{"compound": "In2SbTe", "space_group": "R-3m, #166", "method": "ML-r²SCAN", "cohesive energy of the solid [eV/atom]": 2.73}
{"compound": "C2H6LaN9OS", "space_group": "P-1, #2", "method": "ML-r²SCAN+rVV10", "cohesive energy of the solid [eV/atom]": 4.54}
{"compound": "LaRhGa", "space_group": "Pnma, #62", "method": "ML-r²SCAN", "cohesive energy of the solid [eV/atom]": 4.97}
{"compound": "Ho4TeS2", "space_group": "Cmcm, #63", "method": "ML-r²SCAN", "cohesive energy of the solid [eV/atom]": 5.37}
{"compound": "Hf3Cr", "space_group": "Immm, #71", "method": "ML-r²SCAN", "cohesive energy of the solid [eV/atom]": 5.52}
{"compound": "LiMn4Ru2Pt4Rh", "space_group": "P4/mmm, #123", "method": "ML-r²SCAN", "cohesive energy of the solid [eV/atom]": 5.03}
{"compound": "C8H30N4O24Sc2", "space_group": "P-1", "method": "ML-r²SCAN+rVV10", "cohesive energy of the solid [eV/atom]": 4.30}
{"compound": "Pb12Ti11CuO35F", "space_group": "P4mm", "method": "ML-r²SCAN", "cohesive energy of the solid [eV/atom]": 5.60}
{"compound": "SrGeS2", "space_group": "I-42d, #122", "method": "ML-r²SCAN", "cohesive energy of the solid [eV/atom]": 4.12}
{"compound": "Ge5Se3", "space_group": "P21/m, #11", "method": "ML-r²SCAN+rVV10", "cohesive energy of the solid [eV/atom]": 3.71}
{"compound": "ScInO3", "space_group": "Pnma, #62", "method": "ML-r²SCAN", "cohesive energy of the solid [eV/atom]": 5.75}
{"compound": "In14RhSn", "space_group": "Cmmm", "method": "ML-r²SCAN", "cohesive energy of the solid [eV/atom]": 2.65}
{"compound": "HfI2Pt6", "space_group": "Immm", "method": "ML-r²SCAN", "cohesive energy of the solid [eV/atom]": 5.27}
{"compound": "ZrScAg2OsO10", "space_group": "P312, #149", "method": "ML-r²SCAN", "cohesive energy of the solid [eV/atom]": 5.16}
{"compound": "Al2Zn10Ni6Sn4Pd3", "space_group": "P2/m", "method": "ML-r²SCAN", "cohesive energy of the solid [eV/atom]": 3.27}
{"compound": "Ag5Bi4S9", "space_group": "I4/mmm, #139", "method": "ML-r²SCAN+rVV10", "cohesive energy of the solid [eV/atom]": 3.23}
{"compound": "Co14NiPd", "space_group": "Amm2, #38", "method": "ML-r²SCAN", "cohesive energy of the solid [eV/atom]": 4.64}
{"compound": "TiPdPtIn", "space_group": "P-6m2, #187", "method": "ML-r²SCAN", "cohesive energy of the solid [eV/atom]": 4.88}
{"compound": "Nb14BAs7O43", "space_group": "P4mm, #99", "method": "ML-r²SCAN", "cohesive energy of the solid [eV/atom]": 6.03}
{"compound": "TiFeBe2", "space_group": "Fm-3m, #225", "method": "ML-r²SCAN", "cohesive energy of the solid [eV/atom]": 4.27}
{"compound": "YZr2TiP4", "space_group": "P422", "method": "ML-r²SCAN", "cohesive energy of the solid [eV/atom]": 5.70}
{"compound": "CoMoO(AsO4)", "space_group": "C2/c", "method": "ML-r²SCAN", "cohesive energy of the solid [eV/atom]": 4.97}
{"compound": "Rh4AuAl5", "space_group": "P4/mmm, #123", "method": "ML-r²SCAN", "cohesive energy of the solid [eV/atom]": 5.32}
{"compound": "Sc3Zr2TiN6", "space_group": "C2/m, #12", "method": "ML-r²SCAN", "cohesive energy of the solid [eV/atom]": 6.83}
{"compound": "Sn3H7CdNO6", "space_group": "Pna21, #33", "method": "ML-r²SCAN+rVV10", "cohesive energy of the solid [eV/atom]": 3.83}
{"compound": "Na2PtSe2", "space_group": "Cmc21, #36", "method": "ML-r²SCAN+rVV10", "cohesive energy of the solid [eV/atom]": 3.68}
{"compound": "CsLiAl2Se2S2", "space_group": "C2/m, #12", "method": "ML-r²SCAN+rVV10", "cohesive energy of the solid [eV/atom]": 4.04}
{"compound": "La3Ni2C2N3", "space_group": "I4/mmm", "method": "ML-r²SCAN", "cohesive energy of the solid [eV/atom]": 5.96}
{"compound": "MgCd3Se4", "space_group": "I-42m, #121", "method": "ML-r²SCAN+rVV10", "cohesive energy of the solid [eV/atom]": 2.97}
{"compound": "La4AuCSb", "space_group": "Cmcm", "method": "ML-r²SCAN", "cohesive energy of the solid [eV/atom]": 4.94}
{"compound": "Sc9In10Te13I13", "space_group": "R3c, #161", "method": "ML-r²SCAN+rVV10", "cohesive energy of the solid [eV/atom]": 3.56}
{"compound": "Ga6Ni6Pt", "space_group": "P1, #1", "method": "ML-r²SCAN", "cohesive energy of the solid [eV/atom]": 4.27}